| Formula | Space group | Functional | Total intensity of the IR-active modes [km/mol] |
|---|---|---|---|
| CaLiSb | P4/nmm | ML-r2SCAN+rVV10 and r2SCAN | 936 |
| KZrSe2F | P4/nmm | ML-r2SCAN+rVV10 and r2SCAN | 2873 |
| RhAsSe | P2₁3 | ML-r2SCAN | 666 |
| Sn₂Ag₃Li₃F₁₄ | Cm | ML-r2SCAN | 4654 |